La$_{2}$AlCuPd$_{2}$ (space group P$\bar{6}$2m); ML-PBEsol + spin-orbit coupling; phonon-limited resistivity at 300 K: 58 μΩ cm
La$_{3}$NiO (space group Pnma); ML-r²SCAN; phonon-limited resistivity at 300 K: 147 μΩ cm
Ω-U$_{2}$Mo; ML-r²SCAN; phonon-limited resistivity at 300 K: 55 μΩ cm
Zr$_{4}$Se (space group P2/c); ML-r²SCAN; phonon-limited resistivity at 300 K: 126 μΩ cm
Ba5SrSi3C6F2 (space group P2/m); ML-r²SCAN; phonon-limited resistivity at 300 K: 54 μΩ cm
hexagonal Y$_{2}$Ni$_{17}$; ML-PBEsol + spin-orbit coupling; phonon-limited resistivity at 300 K: 16.4 μΩ cm
CFe2SiTb (space group #65); ML-r²SCAN; phonon-limited resistivity at 300 K: 45.1 μΩ cm
Ta$_{2}$W$_{2}$B (space group Cmcm); ML-PBEsol + spin-orbit coupling; phonon-limited resistivity at 300 K: 14.8 μΩ cm
In$_{3}$S$_{4}$ (space group Cmmm); ML-GGA-PBEsol; phonon-limited resistivity at 300 K: 43.2 μΩ cm
Sc$_{2}$Ru$_{12}$Si$_{7}$ (space group C2); ML-r²SCAN; phonon-limited resistivity at 300 K: 147 μΩ cm
Ta$_{16}$Ag$_{8}$Se$_{3}$S$_{6}$ (space group C2/m); ML-r²SCAN; phonon-limited resistivity at 300 K: 107 μΩ cm
Nb$_{2}$Si (space group I4/mcm); ML-GGA-PBEsol; phonon-limited resistivity at 300 K: 40.8 μΩ cm
ordered ZrTa$_{0.75}$Nb$_{0.25}$Co$_{4}$ (space group P$\bar{3}$1m); ML-r²SCAN; phonon-limited resistivity at 300 K: 87 μΩ cm
Pr$_{2}$Rh$_{9}$Si$_{6}$ (space group P6/mmm); ML-r²SCAN; phonon-limited resistivity at 300 K: 19.6 μΩ cm
MgTi$_{4}$N$_{5}$ (space group Immm); ML-r²SCAN; phonon-limited resistivity at 300 K: 34.2 μΩ cm
Nb6Mo5Mn (space group Immm); ML-GGA-PBEsol; phonon-limited resistivity at 300 K: 16.8 μΩ cm
Bi$_{2}$In$_{3}$O$_{8}$ (space group C2/m); ML-r²SCAN; phonon-limited resistivity at 300 K: 81 μΩ cm
DyZn$_{2}$ (space group Imma); ML-r²SCAN; phonon-limited resistivity at 300 K: 34.7 μΩ cm
GeBi (space group I4mm); ML-r²SCAN; phonon-limited resistivity at 300 K: 15.4 μΩ cm
YSc$_{11}$Mn$_{3}$B$_{2}$Rh$_{5}$ (space group Cm); ML-PBEsol + spin-orbit coupling; phonon-limited resistivity at 300 K: 166 μΩ cm
La$_{6}$Sn$_{3}$O$_{2}$ (space group I4/mmm); ML-PBEsol + spin-orbit coupling; phonon-limited resistivity at 300 K: 79 μΩ cm
NbPdZn$_{2}$ (space group Fm$\bar{3}$m); ML-PBEsol + spin-orbit coupling; phonon-limited resistivity at 300 K: 29.6 μΩ cm
Zr3Al4Hg9 (space group P-6m2); ML-PBEsol + spin-orbit coupling; phonon-limited resistivity at 300 K: 50 μΩ cm
Li$_{10}$Mn$_{2}$W$_{2}$N$_{7}$ (space group P$\bar{3}$m1); ML-PBEsol + spin-orbit coupling; phonon-limited resistivity at 300 K: 47 μΩ cm